According to ML-r2SCAN+U, Ag3As2Sb(SO4)6 [P1] has a G of 11.8 GPa.
At the ML-r2SCAN+rVV10 level, a neutral S vacancy in Sr6Bi2S9 [Cmcm] (S-rich chemical potentials) shows a defect formation energy of 2.52 eV.
At the ML-r²SCAN level, amorphous SiO2/HfO2 with an oxide layer of 50% Ga and 50% Yb (remark: a learned potential made the glass; this method failed a lab check; the HfO2 is largely crystalline) shows a ΔVT of -0.069 V.
At the ML-r²SCAN level, Nb3Fe/a-HfO2 (remark: a learned potential made the glass) shows a work of separation W_sep without relaxation of 3.07 J m-2.